Formula & Symmetry & Theory & E$_{coh}$ with spin-orbit coupling [eV/atom] \\
\hline
La-Mg-Al compound La$_{6}$Mg$_{22}$Al & #225 & ML-r²SCAN & 2.33 \\